Calculated results with some random noise added

{"formula": "monoclinic hafnium dioxide", "case": "(Hᵢ + Y(Hf)) complex", "xc": "approximate HSE06", "pairing energy (energy released on pairing) for neutral defects [eV]": 5.38}
{"formula": "sapphire (aluminium oxide)", "case": "(V(O) + V(Al)) complex", "xc": "approximate HSE06", "(0/−) defect level above the top of the valence band [eV]": 1.85}
{"formula": "monoclinic ZrO2", "sg": "P21/c", "case": "Ca on Zr's site next to Ga on Zr's site", "xc": "approximate HSE06", "remark": "the host may rearrange around Ca_Zr–Ga_Zr(+1); a lower state of Ca_Zr–Ga_Zr(+1) may be missing; the host may rearrange around Ca_Zr(0); the host may rearrange around Ga_Zr(+1)", "pairing energy (energy released on pairing) for Ca(Zr)× + Ga(Zr)• → (Ca(Zr)–Ga(Zr))• [eV]": 1.13}
{"formula": "4H-carborundum", "case": "(Nᵢ + As(Si)) complex", "xc": "approximate HSE06", "remark": "N_i can rearrange into a lower defect", "pairing energy (energy released on pairing) for neutral defects [eV]": 1.49}